compound	symmetry	theory	cell volume per atom [Å³/atom]
KSc(SeO4)2	C2/m	ML-r²SCAN	16.1